ML-r²SCAN predicts that TlSrPO4 (P212121) has a lattice vibrational free energy at 50 K of 69 meV per atom.
ML-r²SCAN predicts that Ni3Ir (Pmm2) has an energy of the lowest plasmon mode of 19 eV.
ML-r²SCAN gives Hf5Ge4 (Pnma) an elastic tensor component C<sub>44</sub> of 82 GPa.
ML-r²SCAN predicts that YNiW<sub>4</sub> (Cmcm) has a universal anisotropy index A^U of 0.3.
ML-r²SCAN predicts that Gd(TeO3)F (P21/m) has a splitting between the top valence band and the next same-spin band of 0.03 eV.
ML-r2SCAN+rVV10 predicts that SbP<sub>5</sub> (Cm) has a hole eff. mass (c direction) of 0.4 m0.
ML-r2SCAN+rVV10 shifted to the HSE06 gap predicts that CaSnP<sub>2</sub> (I-42d) has a photon energy at which the direct absorption coefficient reaches 1 μm⁻¹ of 2.3 eV.
ML-r²SCAN gives Al<sub>4</sub>V<sub>9</sub>Ir<sub>4</sub> (Immm) a Re(ε) at 633 nm of 8.
ML-r²SCAN predicts that Tb<sub>21</sub>Al<sub>5</sub>CuNi<sub>4</sub> (P4mm) has an imaginary permittivity ε″ at 633 nm of 20.
ML-r2SCAN+U gives MnThO<sub>4</sub> (R-3m) a net magnetic moment μ of 0.00 Bohr magnetons per atom.
ML-r2SCAN+rVV10 predicts that MnHfS<sub>3</sub> (Pnma) (at 300 K) has a 50% thermal conductivity accumulation frequency of 39 1/cm.
ML-r²SCAN gives Sc<sub>2</sub>CaAlIr<sub>2</sub> (Ibam) an ε<sub>2</sub> at 0.5 eV excluding the intraband (Drude) term of 54.